BeZnSe2 (P-4m2)
functional: ML-r2SCAN
Eb (hole polaron): 31 meV